Approximate values from a learned model for possibly hypothetical materials

CaHgZnAs₂ in #142 was studied in ML-r2SCAN, where its formation energy equals -0.58 eV per atom.
Within ML-r2SCAN, GdAu₁₈In₈Ga₉O₃₆ in #164 is found to have a formation energy of -1.30 eV per atom.
Ti₉Hf₃Si₃C₈As₃ in #25 was studied in ML-PBEsol, where its formation energy equals -0.93 eV per atom.
CaLaPTe in R3m was studied in ML-r2SCAN+rVV10, where its formation energy equals -1.82 eV per atom.